Surrogate-model predictions

When the 1NN complex of the Li interstitial with substitutional Si on the P site in zinc-blende InP is calculated with ML-estimated HSE06, the neutral-state association energy is 1.79 eV.

When the Te_Si-Fe_i complex in Si-I is calculated with estimated HSE06, the energy released by the reaction Te_Si(+1) + Fe_i(0) → Te_Si–Fe_i(+1) is 0.31 eV.

When the first-neighbour pair formed by the B-on-Al substitution and a single Fe atom replacing Al in wurtzite AlN (space group P63mc) is calculated with surrogate HSE06, the binding energy for B_Al(+1) + Fe_Al(0) → B_Al–Fe_Al(+1) is 0.32 eV.

We ran surrogate HSE06 on the W_Ga-Y_Ga pair in wurtzite GaN (space group P63mc) and found that its reaction energy gain for W_Ga(+2) + Y_Ga(0) → W_Ga–Y_Ga(+2) is 0.17 eV.

When beryllium substituting for tungsten next to a Sc_W substitution in bulk 2H-WS2 is calculated with ML-predicted HSE06, the binding energy (Fermi level at the valence band's top) is 0.91 eV.

We ran estimated HSE06 on substitutional C on the Mg site with Al at a site normally held by Mg as its nearest neighbour in MgO (space group Fm-3m) and found that its binding energy of the pair in charge state +1 is 0.48 eV.

When the first-neighbour pair formed by interstitial Mn and substitutional Ga on the Si site in HfSiO4 (space group I41/amd) is calculated with ML-estimated HSE06, the binding energy of the -2 complex is 0.02 eV.

When substitutional Ti on the Zn sublattice next to interstitial In in InGaZnO4 (space group P2/m) (an ordered alloy) is calculated with ML-predicted HSE06, the binding energy associated with Ti_Zn(+2) + In_i(+1) + 2 e⁻ → Ti_Zn–In_i(+1) is -0.07 eV.